Values estimated by a neural network for real and hypothetical materials (not simulated directly).

With ML-r²SCAN, we obtain for the (11-20) surface of BiLaSe3 (R3c) a H adsorption energy (r2SCAN) of 0.54 eV.
With an ML model of the study of adsorption in HSE06+D4 (starting from r2SCAN's structures), we obtain for the (110) surface plane of La2ZnO4 (P4_2/mbc) a HSE06-D4 adsorption energy of OH of 0.83 eV.
With an ML model of the study of adsorption in HSE06+D4 (starting from r2SCAN's structures), we obtain for the (100) surface of Ni2FeO4 (Fd-3m) a ΔE_H* (HSE06+D4) of -1.58 eV.
Calculations on the (021) surface of BiSc2AlTe5 (Pm) with ML-RPBE yield a RPBE ΔE_ads(*H) of -0.04 eV.
With ML-RPBE, we obtain for the (101) surface of Hf2TiZn (P4/mmm) a RPBE ΔE_ads(*H) of -0.89 eV.
With ML-r²SCAN, we obtain for the (001) surface plane of CoTi4N2 (I4/mmm) a S adsorption energy (r2SCAN) of -2.31 eV.
With ML-RPBE, we obtain for the (10-14) surface plane of Pt6TiSb (R-3m) a RPBE ΔE_ads(*H) of -0.35 eV.
Calculations on the (010) surface plane of Os8NbTa (Amm2) with ML-RPBE yield a DFT-RPBE CO adsorption energy of -1.98 eV.
Calculations on the (100) surface plane of ScBa (P-1) with an ML model of the study of adsorption in HSE06 (starting from r2SCAN+rVV10's structures) yield a DFT-HSE06 adsorption energy of atomic oxygen of -2.90 eV.
Calculations on the (0001) surface of MgU3Ni8 (R-3) with an ML model of the study of adsorption in HSE06+D4 (starting from r2SCAN's structures) yield a ΔE_H* (HSE06+D4) of -0.78 eV.
Calculations on the (110) surface of CuZn2As3 (Cc) with an ML model of the study of adsorption in HSE06 (starting from r2SCAN's structures) yield a DFT-HSE06 adsorption energy of atomic hydrogen of -0.21 eV.
Calculations on the (310) surface of Pt3Au2Hg2In4 (I4/mmm) with ML-RPBE yield a DFT-RPBE CH3 adsorption energy of 1.04 eV.